Machine-learning estimates, not calculations

estimated HSE06 gives substitutional Mo on the Al site immediately neighbouring C on the N sublattice in wurtzite AlN a Fermi-level-dependent binding energy at mid-gap of 1.46 eV.
ML-HSE06 predicts that a single N interstitial paired with C on the F sublattice at nearest-neighbour distance in fluorite CaF2 has a defect-pair binding energy for C_F(0) + N_i(-1) → C_F–N_i(-1) of 1.79 eV.